Source of all values: a machine-learned model estimating the named method's output, not calculations or measurements. Some random noise has been added.

The predicted neutral complex binding energy for an empty Al lattice site with one Ni atom in place of a host Al atom as its nearest neighbour in wurtzite AlN, using estimated HSE06, is 1.0 eV.
In the estimated HSE06 description of P on the S sublattice immediately neighbouring the Sc adatom in monolayer WS2, the association energy (energy released on pairing, with all species neutral) is about 2.57 eV.
Estimated HSE06 neutral complex binding energy for the Na interstitial and Sb substituting for Al in adjacent positions in the rhombohedral LaAlO3 lattice: 0.0 eV.
If you need the pairwise binding energy for a complex of a single H atom replacing O and a single Zr interstitial at nearest-neighbour separation in La2O3 (P-3m1) (remark: all defects neutral), estimated HSE06 gives 2.0 eV.
According to estimated HSE06, the neutral-pair binding energy (positive when the pair is more stable than its separate neutral parts) for an extra S atom between lattice sites directly beside the Pd interstitial in SrTiO3 (I4/mcm) equals about 2.62 eV.
Question: For substitutional N on the O site in the first coordination shell of a single O interstitial in rutile SnO2 (remark: all defects neutral), what is the defect-pair binding energy in estimated HSE06? Answer: about 1.74 eV.
For the defect-pair binding energy (all species neutral, positive for attraction) of interstitial Hf with the Pd-on-Cd substitution as its nearest neighbour in zinc-blende CdTe, estimated HSE06 yields 2.3 eV.
For the Nb_Ti substitutional defect as a nearest neighbour of a single Nb interstitial in anatase TiO2, the neutral-pair binding energy (positive when the pair is more stable than its separate neutral parts) at the estimated HSE06 level of theory is -0.1 eV.
We consider Nb on the Ti sublattice in the first coordination shell of the Zr-on-Ti substitution in anatase TiO2, for which the estimated HSE06 neutral-pair binding energy is about 0.6 eV.
With estimated HSE06, the pair binding energy (energy of the isolated neutral defects minus that of the neutral pair) for S at a site normally held by Mo and one Si atom in place of a host Te atom in adjacent positions in the monolayer MoTe2 lattice is 1.3 eV.
The value we adopt for the estimated HSE06 binding energy (separated minus paired, all defects neutral) of substitutional H on the Te site with Hf on the Zn sublattice as its nearest neighbour in zinc-blende ZnTe is 1.6 eV.
For H on the S sublattice next to one Ga atom in place of a host Mo atom in monolayer MoS2, the estimated HSE06 pair dissociation energy (energy needed to split the neutral pair into isolated neutral defects) is about 1.48 eV.
The estimated HSE06 number for the pairing energy (isolated neutral defects minus neutral pair, positive if bound) of the C-on-O substitution directly beside the Li_i defect in α-quartz SiO2 is about 3.9 eV.
The pair binding strength (energy by which the neutral pair lies below its separate neutral constituents) that estimated HSE06 assigns to ZrO2 (P21/c) with substitutional Nb on the Zr site sitting right next to an interstitial O atom is 3.1 eV.
For P at a site normally held by N as a nearest neighbour of Nb at an interstitial site in AlN, estimated HSE06 gives the binding energy (separated minus paired, all defects neutral) as 1.7 eV.
In the case of the Sb-on-Sc substitution directly beside the Mo-on-Sc substitution in bixbyite Sc2O3, the binding energy (drop in energy from two distant neutral defects to one neutral pair) from estimated HSE06 is 1.4 eV.
